Approximate values from a learned model for possibly hypothetical materials (not simulated directly).

1. Ba24Zn5Sn4Se15 [C2/m]: ML-DFT (r2SCAN) states at the Fermi level 0.194 per eV per atom
2. AuIO2F6 [No. 13]: ML-r2SCAN+rVV10 vibrational free energy (100 K) 54.4 meV/atom